Q: What does ML-HSE06 hybrid DFT give for Cs2KTiF6 (Immm)?
A: The estimated electronic band gap is 3.23 eV.

Task: estimate the ML-r²SCAN with HSE06 band edges result for V₅Si₃/GaN (101̄0) (remark: this method failed a lab check).
Answer: Schottky barrier Φ_n 0.82 eV

Q: What does ML-r2SCAN meta-GGA give for Zr4PdZn (P4/mmm)?
A: The formation energy from the elements is -0.35 eV atom⁻¹.

Q: What does ML-r2SCAN meta-GGA give for Mn₃Ru (Fm3̄m, #225)?
A: The B_0 is 130 GPa.

Task: estimate the ML-r²SCAN+rVV10 result for ordered Ba₀.₁₂₅Ca₀.₈₇₅SnCl₆ (C2/m, #12).
Answer: estimated electronic band gap 3.01 eV

Task: estimate the ML-r2SCAN meta-GGA result for LuZrN2 (R-3m).
Answer: intrinsic resistivity at 300 K 13.4 μΩ·cm

Q: What does ML-r2SCAN meta-GGA give for arsenic in hexagonal close-packed cobalt at 900 K?
A: The segregation free energy at grain boundaries (ΔF_seg) is -0.48 eV.

Task: estimate the ML-r²SCAN with HSE06's shift result for amorphous Zn41Si40P11Sb8 oxide (remark: a learned potential made the glass; this method failed a lab check).
Answer: estimated Tauc gap energy E_T 4.36 eV